* monoclinic Ba2MgFe2F11 [P2_1/c]: ML-r²SCAN+U Poisson's ratio ν 0.31
* monoclinic ZrGe3O8 [Pc]: ML-HSE06, of the electrons alone, at long wavelengths optical refractive index 2.0